Estimates from a network trained on simulations for possibly hypothetical materials.

a-SiO2-TiO2-Ta2O5 (molar ratio 79.6:15.7:4.7) / an ML model of a learned potential / dens.: 2.75 g/cm³
amorphous Ge24As59S17 / an ML model of a learned potential / dens.: 4.29 g/cm³
amorphous Ge24Sb18Te10S48 / an ML model of a learned potential / dens.: 3.92 g/cm³
amorphous Al61As22Mg14Ti3 oxide / an ML model of a learned potential / dens.: 3.21 g/cm³
amorphous Mg0.38Sc0.33Si0.22Ti0.07O1.005N0.3 / an ML model of a learned potential / dens.: 3.29 g/cm³
amorphous (SiO2)0.511(SrO)0.315(Al2O3)0.087(TiO2)0.087 / an ML model of a learned potential / dens.: 3.13 g/cm³
amorphous Ti34Se54Te12 / an ML model of a learned potential / dens.: 4.49 g/cm³
amorphous (Al2O3)0.74(Sc2O3)0.26 / an ML model of a learned potential / dens.: 3.19 g/cm³
amorphous Si0.67Sc0.2La0.13O1.18N0.437 / an ML model of a learned potential / dens.: 3.40 g/cm³
amorphous Si21As13Sb11Se55 / an ML model of a learned potential / dens.: 3.78 g/cm³
amorphous (La2O3)0.454(Al2O3)0.227(SiO2)0.319 / an ML model of a learned potential / dens.: 4.87 g/cm³
amorphous Ge0.57Al0.43O0.949N0.557 / an ML model of a learned potential / dens.: 3.64 g/cm³
amorphous Ge9Si33Sb20Te27Se11 / an ML model of a learned potential / dens.: 4.58 g/cm³
amorphous Sb21As8Te47Se24 / an ML model of a learned potential / dens.: 5.56 g/cm³
amorphous Ta52Si48 oxynitride with 21% N / an ML model of a learned potential / dens.: 5.08 g/cm³
amorphous Ge30Te16S54 / an ML model of a learned potential / dens.: 3.16 g/cm³
amorphous Si59Al41 oxynitride with 28% N / an ML model of a learned potential / dens.: 2.70 g/cm³
amorphous Ga3Ge9Sb14Te74 / an ML model of a learned potential / dens.: 5.74 g/cm³
a-SiO2-La2O3 (molar ratio 87:13) / an ML model of a learned potential / dens.: 3.17 g/cm³
amorphous (SiO2)0.611(Sc2O3)0.153(Ta2O5)0.125(Y2O3)0.111 / an ML model of a learned potential / dens.: 4.15 g/cm³
amorphous (GeO2)0.726(Al2O3)0.217(Sc2O3)0.057 / an ML model of a learned potential / dens.: 3.38 g/cm³
amorphous O37Ge18S39Se6 / an ML model of a learned potential / dens.: 2.68 g/cm³
amorphous Co72Sr28 oxynitride with 17% N / an ML model of a learned potential / dens.: 4.22 g/cm³
amorphous Ga6Si7Te74Se13 / an ML model of a learned potential / dens.: 5.23 g/cm³
amorphous Ge18Si10Sb18Se54 / an ML model of a learned potential / dens.: 4.44 g/cm³
amorphous (Al2O3)0.325(La2O3)0.301(SiO2)0.26(TiO2)0.114 / an ML model of a learned potential / dens.: 4.32 g/cm³
amorphous (GeO2)0.52(MgO)0.48 / an ML model of a learned potential / dens.: 3.46 g/cm³
amorphous Si91Sc9 oxynitride with 7% N / an ML model of a learned potential / dens.: 2.36 g/cm³
amorphous As54Te32Se14 / an ML model of a learned potential / dens.: 4.98 g/cm³
amorphous Ga12Si10As25Te48Se5 / an ML model of a learned potential / dens.: 4.87 g/cm³
amorphous Si50Y50 oxynitride with 39% N / an ML model of a learned potential / dens.: 4.16 g/cm³
amorphous Si0.84Y0.1Ta0.06O1.416N0.376 / an ML model of a learned potential / dens.: 3.06 g/cm³